Estimated by a model fitted to DFT

Task: estimate the ML-predicted HSE06 result for migration of the Sr_Al–V_Al pair in Al2O3 (R-3c) (corundum, charge state -4).
Answer: migration barrier 2.71 eV